Surrogate-model predictions

| formula | symmetry | case | theory | remark | result |
|---|---|---|---|---|---|
| zinc-blende InP | - | complex of substitutional B on the In sublattice and the In vacancy | ML-predicted HSE06 | shallow levels aren't counted | ε(+1/0) referenced to the valence band edge 0.22 eV |
| baddeleyite-type HfO2 | - | Br occupying one O site in the first coordination shell of As substituting for Hf | ML-estimated HSE06 | shallow levels aren't counted | thermodynamic charge transition level (+4/+2) from the valence band 0.46 eV |
| α-Al2O3 | - | 1NN complex of interstitial Na with Sn at a site normally held by Al | ML-HSE06 | - | binding energy of the -2 complex 1.19 eV |
| beta-Ga2O3 | C2/m | Ta_Ga-Mn_i complex | ML-predicted HSE06 | - | binding energy (positive if they attract) (Ta_Ga(+1) + Mn_i(0) → Ta_Ga–Mn_i(+1)) 0.36 eV |